A fitted model's guesses for materials that may not exist (not simulated directly).

compound  symmetry  functional  result
Sr4Hf4Ni4Se9S3  P3m1  ML-DFT-r2SCAN  Fermi-level density of states 0.11 per eV per atom
tetragonal Y<sub>2</sub>Ir<sub>4</sub>BaP<sub>3</sub>  #115  ML-DFT-r2SCAN  imaginary part of the interband dielectric function at 0.5 eV 25
tetragonal Cs<sub>3</sub>SbBr<sub>6</sub>  #84  ML-r²SCAN+rVV10 shifted to the HSE06 gap  RI at 589 nm (along c) 2.0
orthorhombic La<sub>10</sub>Ti<sub>4</sub>NiIr<sub>3</sub>RuAu<sub>5</sub>  #38  ML-DFT-r2SCAN  Debye temp. 174 K